Surrogate-model predictions

[estimated r2SCAN+rVV10] TiSi(110) grown on Cs2PtCl6(100) (remark: this method failed a lab check: work of separation): work of separation = 0.47 J m⁻²